Estimates, from a fitted model

Columns: ML-estimated average atomic volume [Å^3]; ML-estimated total thermal conductivity [W m⁻¹ K⁻¹]
K₄H₃O₃Cl: 18.0 2.02
trigonal lanthanum thallium ruthenium oxide (LaTlRuO₅) (P3₁, No. 144): 13.7 2.06
HPbS₂: 21 1.15
RbLuGeS4: 26 1.29
intermetallic Ca₈Cd₃: 36 52
C7H8O0.3N3.7: 9.6 5.1
Nb3AlN2: 12.8 12.7
intermetallic Na₃PrBi₂: 29 1.31
lithium platinum germanide (Li₃Pt₂Ge₃): 14.3 20.5
Hg₅AuC₆S₂Br₂O: 22 0.95
NaYb₀.₈Eu₀.₂P₂O₇: 12.9 3.27
Be₄H₆C₉S₄N₁₂: 13.1 4.35
BrCuO₄STl: 17.4 1.46
KSiBiSe4: 29 0.58
Cs₃Rb₂HoPb₂F₁₂: 22 0.492
monoclinic strontium gallium tin nitride (Sr₄GaSnN₅) (P2₁/c, No. 14): 17.3 2.08
gallium silver mercury sulfide (GaAgHg₂S₄): 23 0.63
potassium nickel selenide (K₂NiSe₂): 28 1.55
ScGaN₅Cl₃O₅: 19.3 2.15
intermetallic Cs₂Ni₄SnAu₂: 24 8.7
silver sodium yttrium chloride (Ag₁.₉₃Na₁.₀₇YCl₆): 25 0.455
CuH₄Ti₂S₂N₂O₂: 12.6 2.02
Tl₀.₉₄Na₀.₀₆BF₄: 15.7 0.90
H₉MoS₄N₃: 13.0 2.14
Pb2TbIrO6: 14.1 1.72
CuAg3Li2O2: 13.2 5.8
Ca₂PrIO₄: 17.3 2.13
H2Ag2ClIO: 18.8 0.416
KYN₄O₁₂: 13.6 1.69
LaSe₀.₁S₁.₉: 23 1.34
C7H10I2Ag2OSe: 13.8 1.08
GeH7C2S2O3: 11.7 1.64